These calculated values have been blurred a little, so none is exact

InGaZnO4 (P2/m), Al on Zn's site next to interstitial F, an ordered alloy; approximate HSE06 (remark: the host may rearrange around Al_Zn–F_i(+1); F_i can rearrange into a lower defect); pairing energy (energy cost of separating the pair) for E_F at the VBM -0.25 eV
β-Ga₂O₃ (C2/m), Al–Ge defect pair (Al_Ga–Ge_Ga); approximate HSE06; pairing energy (energy cost of separating the pair) for neutral pair from neutral constituents 0.41 eV